Surrogate-model predictions

Q: What does ML-estimated HSE06 hybrid DFT give for I at the Te position adjacent to W at the Cd position (I_Te–W_Cd) in cubic cadmium telluride?
A: The E_b (energy released on pairing) for I_Te (q = +1) + W_Cd (q = 0) ⇌ (I_Te–W_Cd) (q = +1) is 0.34 eV.

Q: What does surrogate HSE06 hybrid DFT give for In at the C position adjacent to S at the C position (In_C–S_C) in 4H-silicon carbide?
A: The E_b (energy released on pairing) for In_C (q = -1) + S_C (q = 0) ⇌ (In_C–S_C) (q = -1) is 0.28 eV.

Q: What does surrogate HSE06 hybrid DFT give for Ga at the Al position adjacent to interstitial C (Ga_Al–Cᵢ) in α-aluminum oxide (No. 167)?
A: The E_b (energy released on pairing) for Ga_Al (q = -1) + Cᵢ (q = -2) ⇌ (Ga_Al–Cᵢ) (q = -3) is 0.51 eV.

Task: estimate the ML-HSE06 hybrid DFT result for Li at the Zr position adjacent to N at the O position (Li_Zr–N_O) in monoclinic zirconium dioxide (remark: shallow levels aren't counted).
Answer: charge-state transition level (+5/+4) referenced to the VBM 0.49 eV

Q: What does estimated HSE06 hybrid DFT give for Li at the In position adjacent to Mo at the Ga position (Li_In–Mo_Ga) in CuAu-type InGaAs₂ (chemically ordered alloy) (remark: shallow levels aren't counted)?
A: The charge-state transition level (0/-1) referenced to the VBM is 0.07 eV.

Q: What does surrogate HSE06 hybrid DFT give for P at the Si position adjacent to interstitial Cu (P_Si–Cuᵢ) in alpha-quartz silica (No. 154)?
A: The E_b (energy released on pairing) for P_Si (q = -1) + Cuᵢ (q = -1) ⇌ (P_Si–Cuᵢ) (q = -2) is 0.47 eV.

Task: estimate the estimated HSE06 hybrid DFT result for Al at a substitutional site adjacent to Be at a substitutional site (Al_Ge–Be_Ge) in germanium-I.
Answer: E_b (energy released on pairing) for Al_Ge (q = -1) + Be_Ge (q = -2) + 2 h⁺ ⇌ (Al_Ge–Be_Ge) (q = -1) -0.23 eV

Task: estimate the ML-estimated HSE06 hybrid DFT result for C at the O position adjacent to Ga at the Ge position (C_O–Ga_Ge) in hexagonal germania (remark: shallow levels aren't counted).
Answer: charge-state transition level (0/-1) referenced to the VBM 3.79 eV

Task: estimate the ML-estimated HSE06 hybrid DFT result for Fe at the Ga position adjacent to Sc at the Ga position (Fe_Ga–Sc_Ga) in β-gallium(III) oxide.
Answer: E_b (energy released on pairing) for Fermi level at the host's own trapped hole's level 0.11 eV

Q: What does ML-estimated HSE06 hybrid DFT give for interstitial Cl adjacent to interstitial Li (Clᵢ–Liᵢ) in diamond cubic silicon (remark: shallow levels aren't counted)?
A: The charge-state transition level (+2/+1) referenced to the VBM is 0.67 eV.

Q: What does estimated HSE06 hybrid DFT give for Li at the W position adjacent to interstitial Mn (Li_W–Mnᵢ) in 2H-tungsten diselenide?
A: The E_b (energy released on pairing) for Li_W (q = -2) + Mnᵢ (q = +1) ⇌ (Li_W–Mnᵢ) (q = -1) is 3.26 eV.

Task: estimate the surrogate HSE06 hybrid DFT result for Mg migration by the interstitial mechanism in HfO2 (P21/c) (monoclinic, charge 0).
Answer: migration barrier 2.36 eV

Q: What does surrogate HSE06 hybrid DFT give for Ag at the Ga position adjacent to Y at the Ga position (Ag_Ga–Y_Ga) in alpha-gallium nitride (remark: shallow levels aren't counted)?
A: The charge-state transition level (0/-1) referenced to the VBM is 0.92 eV.

Q: What does ML-predicted HSE06 hybrid DFT give for Ca at the In position adjacent to interstitial Li (Ca_In–Liᵢ) in c-indium(III) oxide (remark: shallow levels aren't counted)?
A: The charge-state transition level (+1/0) referenced to the VBM is 0.32 eV.

Task: estimate the ML-HSE06 hybrid DFT result for Nbᵢ migration in rhombohedral lithium tantalate (No. 161) (singly positive).
Answer: migration barrier 1.81 eV

Q: What does ML-estimated HSE06 hybrid DFT give for N at the O position adjacent to Ni at the La position (N_O–Ni_La) in A-lanthana?
A: The E_b (energy released on pairing) for neutral defects is 1.62 eV.

Task: estimate the surrogate HSE06 hybrid DFT result for Ga at the Al position adjacent to interstitial K (Ga_Al–Kᵢ) in wurtzite aluminum nitride (No. 186).
Answer: E_b (energy released on pairing) for Ga_Al (q = 0) + Kᵢ (q = +1) ⇌ (Ga_Al–Kᵢ) (q = +1) 0.1 eV

Task: estimate the ML-estimated HSE06 hybrid DFT result for an O monovacancy adjacent to interstitial Ni (V_O–Niᵢ) in cubic MgO (magnesium oxide) (No. 225).
Answer: E_b (energy released on pairing) for E_F at the VBM -1.98 eV

Q: What does ML-r2SCAN meta-GGA give for Agᵢ migration in ordered ferroelectric HZO (No. 7) (net charge 0)?
A: The migration barrier is 1.21 eV.

Task: estimate the estimated r2SCAN meta-GGA result for V_B-mediated Ti_B diffusion in zinc-blende boron arsenide (No. 216) (singly positive).
Answer: migration barrier 4.14 eV

Q: What does surrogate HSE06 hybrid DFT give for Nb at the B position adjacent to interstitial Ni (Nb_B–Niᵢ) in hexagonal boron nitride?
A: The E_b (energy released on pairing) for Nb_B (q = 0) + Niᵢ (q = 0) ⇌ (Nb_B–Niᵢ) (q = 0) is 1.66 eV.

Task: estimate the ML-predicted HSE06 hybrid DFT result for interstitial C adjacent to interstitial Cl (Cᵢ–Clᵢ) in rutile tin dioxide.
Answer: E_b (energy released on pairing) for neutral defects 1.22 eV

Task: estimate the ML-estimated HSE06 hybrid DFT result for N at the O position adjacent to interstitial Fe (N_O–Feᵢ) in wurtzite zinc oxide (No. 186).
Answer: E_b (energy released on pairing) for N_O (q = 0) + Feᵢ (q = +2) ⇌ (N_O–Feᵢ) (q = +2) 1.44 eV

Q: What does ML-HSE06 hybrid DFT give for Pd at a substitutional site adjacent to Sn at a substitutional site (Pd_C–Sn_C) in cubic diamond (carbon) (remark: shallow levels aren't counted)?
A: The charge-state transition level (-1/-2) referenced to the VBM is 4.33 eV.